{"formula": "Ca₈Ce₃AmTa₄O₂₄", "sg": "P-1", "xc": "ML-HSE06", "predicted E_g^dir [eV]": 2.3}
{"formula": "Bi₅Sb₃Pb₃O₂₁", "sg": "P-3m1", "xc": "ML-r2SCAN", "predicted E_g^dir [eV]": 2.0}
{"formula": "Mg2Zr2Ti3Zn3B10O30", "sg": "C2", "xc": "ML-HSE06", "predicted E_g^dir [eV]": 4.6}
{"formula": "Hf₄GeS₉", "sg": "P-1", "xc": "ML-HSE06", "predicted E_g^dir [eV]": 1.9}
{"formula": "verbeekite (palladium diselenide)", "xc": "ML-HSE06", "predicted E_g^dir [eV]": 0.8}
{"formula": "Hf₂IrS₆Br₃Cl₄", "sg": "P-4", "xc": "ML-r2SCAN+rVV10", "predicted E_g^dir [eV]": 2.1}
{"formula": "KRb₃InNF₁₂", "sg": "Imm2", "xc": "ML-r2SCAN", "predicted E_g^dir [eV]": 2.9}
{"formula": "BaMgTi₂O₆", "sg": "C2/c", "xc": "ML-r2SCAN", "predicted E_g^dir [eV]": 4.2}
{"formula": "Na₄AlH₆", "sg": "R-3c", "xc": "ML-HSE06", "predicted E_g^dir [eV]": 2.2}
{"formula": "BiZn₂O₂(AsO₄)", "sg": "Cmcm", "xc": "ML-r2SCAN", "predicted E_g^dir [eV]": 3.3}
{"formula": "Ba₂GdO₃F", "sg": "P4/nmm", "xc": "ML-r2SCAN", "predicted E_g^dir [eV]": 3.6}
{"formula": "apatite pentacalcium fluoride triphosphate", "xc": "ML-r2SCAN", "predicted E_g^dir [eV]": 6.4}